We used a machine-learned model to estimate what the named method would give for every value below; these are not calculations or measurements. Some random noise has been added.

ML-HSE06 defect-pair binding energy for Co at a site normally held by Ga directly beside the O vacancy in β-Ga2O3 (remark: all defects neutral): about -0.6 eV.
When the 1NN complex of the V_O defect with Cr at a site normally held by Zr in ZrO2 is treated with ML-HSE06, the defect binding energy (pair and separate parts all uncharged, positive means bound) is about 3.7 eV.
Within ML-r2SCAN, the relaxed work of adhesion for the Pd(001)/delafossite-type PdCoO2(01-12) boundary decorated with 1/3 ML of N (remark: not checked against measurements) comes to about 1.0 J/m2.
Turning to the Se vacancy next to Ag substituting for Zn in zinc-blende ZnSe, the ML-HSE06 binding energy (cost of moving the two defects far apart, all species neutral) amounts to 2.4 eV.
Going by ML-HSE06, the defect-defect binding energy for a defect pair in Al2O3 (C2/m) with the Be-on-Al substitution next to the Mo-on-Al substitution (remark: all defects neutral) should be about 2.7 eV.
The ML-r2SCAN+rVV10 functional places the relaxed work of separation (impurity left on the energetically preferred surface) for Cu(111) in contact with B-ended TaB2(0001) (aluminium diboride structure) across an interface containing an amount of Cr equivalent to 0.62 ML (remark: this method has passed no lab check, and failed one on pairs that react) at 3.8 J/m².
The ML-r2SCAN number for the interfacial segregation energy of an interstitial Ru atom at the plane of contact between Er5Si3 and Si(111) (remark: an idealized interface) is about -2.03 eV.
For the first-neighbour pair formed by the Fe-on-Mo substitution and the Ta adatom in monolayer MoS2, we find the ML-HSE06 neutral complex binding energy to be 3.40 eV.
The predicted pair stabilization energy (energy saved by combining two neutral defects into a neutral complex) for Ag at an interstitial site with In occupying one Ge site as its nearest neighbour in SiGe (F-43m), using ML-HSE06, is 1.49 eV.
